{"compound": "Ba₃Mn₂S₆", "space_group": "#139", "method": "ML-r2SCAN+rVV10", "remark": "without LO-TO splitting", "highest-frequency Γ mode without LO–TO splitting [cm-1]": 325}
{"compound": "RhSCl", "space_group": "#164", "method": "ML-r2SCAN+rVV10", "remark": "without LO-TO splitting", "highest-frequency Γ mode without LO–TO splitting [cm-1]": 387}
{"compound": "TlSrPSe₄", "space_group": "#11", "method": "ML-r2SCAN+rVV10", "remark": "without LO-TO splitting", "highest-frequency Γ mode without LO–TO splitting [cm-1]": 429}
{"compound": "Y₄N₂S", "space_group": "#12", "method": "ML-r2SCAN", "remark": "without LO-TO splitting", "highest-frequency Γ mode without LO–TO splitting [cm-1]": 449}
{"compound": "Cr₄ONi₁₁", "space_group": "#5", "method": "ML-r2SCAN+U", "remark": "without LO-TO splitting", "highest-frequency Γ mode without LO–TO splitting [cm-1]": 388}
{"compound": "Ra₂ScMnCu₂S₆", "space_group": "#4", "method": "ML-r2SCAN+rVV10", "remark": "without LO-TO splitting", "highest-frequency Γ mode without LO–TO splitting [cm-1]": 371}
{"compound": "FeRhF6", "space_group": "R-3", "method": "ML-r2SCAN", "remark": "without LO-TO splitting", "highest-frequency Γ mode without LO–TO splitting [cm-1]": 592}
{"compound": "Rh2CuBi", "space_group": "P-42m", "method": "ML-r2SCAN", "remark": "without LO-TO splitting", "highest-frequency Γ mode without LO–TO splitting [cm-1]": 203}
{"compound": "Zn5SeS4", "space_group": "I-4m2", "method": "ML-r2SCAN+rVV10", "remark": "without LO-TO splitting", "highest-frequency Γ mode without LO–TO splitting [cm-1]": 335}
{"compound": "Sc₄NbBi₃O₁₃", "space_group": "#148", "method": "ML-r2SCAN", "remark": "without LO-TO splitting", "highest-frequency Γ mode without LO–TO splitting [cm-1]": 762}
{"compound": "K₂Na(NH₂)₃", "space_group": "#84", "method": "ML-r2SCAN", "remark": "without LO-TO splitting", "highest-frequency Γ mode without LO–TO splitting [cm-1]": 3495}
{"compound": "TlInSiF6", "space_group": "P3m1", "method": "ML-r2SCAN", "remark": "without LO-TO splitting", "highest-frequency Γ mode without LO–TO splitting [cm-1]": 723}
{"compound": "InGaGeS4", "space_group": "P-1", "method": "ML-r2SCAN", "remark": "without LO-TO splitting", "highest-frequency Γ mode without LO–TO splitting [cm-1]": 410}
{"compound": "Sr₂Pb", "space_group": "#225", "method": "ML-r2SCAN0", "remark": "without LO-TO splitting", "highest-frequency Γ mode without LO–TO splitting [cm-1]": 113}
{"compound": "Ag₂PbO₂", "space_group": "#15", "method": "ML-r2SCAN", "remark": "without LO-TO splitting", "highest-frequency Γ mode without LO–TO splitting [cm-1]": 505}
{"compound": "SrMoO₄", "space_group": "#109", "method": "ML-r2SCAN", "remark": "without LO-TO splitting", "highest-frequency Γ mode without LO–TO splitting [cm-1]": 932}
{"compound": "CsAc₂Ag₃Te₅", "space_group": "#63", "method": "ML-r2SCAN+rVV10", "remark": "without LO-TO splitting", "highest-frequency Γ mode without LO–TO splitting [cm-1]": 144}
{"compound": "CdZnSbAs", "space_group": "P21/c", "method": "ML-r2SCAN", "remark": "without LO-TO splitting", "highest-frequency Γ mode without LO–TO splitting [cm-1]": 218}
{"compound": "Mn₄N₃", "space_group": "#139", "method": "ML-r2SCAN", "remark": "without LO-TO splitting", "highest-frequency Γ mode without LO–TO splitting [cm-1]": 598}
{"compound": "LaScSeO₆", "space_group": "#163", "method": "ML-r2SCAN", "remark": "without LO-TO splitting", "highest-frequency Γ mode without LO–TO splitting [cm-1]": 722}
{"compound": "LaIr₂Zr₂", "space_group": "#129", "method": "ML-r2SCAN", "remark": "without LO-TO splitting", "highest-frequency Γ mode without LO–TO splitting [cm-1]": 233}
{"compound": "NaLi₂NbO₄", "space_group": "#186", "method": "ML-r2SCAN", "remark": "without LO-TO splitting", "highest-frequency Γ mode without LO–TO splitting [cm-1]": 861}
{"compound": "VTa₃O₈", "space_group": "#14", "method": "ML-r2SCANh", "remark": "without LO-TO splitting", "highest-frequency Γ mode without LO–TO splitting [cm-1]": 818}
{"compound": "Co₅B₁₆", "space_group": "#51", "method": "ML-r2SCAN", "remark": "without LO-TO splitting", "highest-frequency Γ mode without LO–TO splitting [cm-1]": 1048}
{"compound": "La2S3", "space_group": "Fddd", "method": "ML-r2SCAN+rVV10", "remark": "without LO-TO splitting", "highest-frequency Γ mode without LO–TO splitting [cm-1]": 296}
{"compound": "Sr(N₃)Cl", "space_group": "#8", "method": "ML-r2SCAN", "remark": "without LO-TO splitting", "highest-frequency Γ mode without LO–TO splitting [cm-1]": 2244}
{"compound": "Tb₂Sc₂CuNi₃", "space_group": "#47", "method": "ML-r2SCAN", "remark": "without LO-TO splitting", "highest-frequency Γ mode without LO–TO splitting [cm-1]": 232}
{"compound": "Pd2Au", "space_group": "Pnma", "method": "ML-r2SCAN", "remark": "without LO-TO splitting", "highest-frequency Γ mode without LO–TO splitting [cm-1]": 205}
{"compound": "Na8Al6Si6O25", "space_group": "R3", "method": "ML-r2SCAN", "remark": "without LO-TO splitting", "highest-frequency Γ mode without LO–TO splitting [cm-1]": 1113}
{"compound": "AgVO₃", "space_group": "#11", "method": "ML-r2SCAN", "remark": "without LO-TO splitting", "highest-frequency Γ mode without LO–TO splitting [cm-1]": 926}
{"compound": "Li₄YPu₃S₈", "space_group": "#166", "method": "ML-r2SCAN+rVV10", "remark": "without LO-TO splitting", "highest-frequency Γ mode without LO–TO splitting [cm-1]": 333}
{"compound": "Sr2CuFeO3Se", "space_group": "P4/nmm", "method": "ML-r2SCAN", "remark": "without LO-TO splitting", "highest-frequency Γ mode without LO–TO splitting [cm-1]": 635}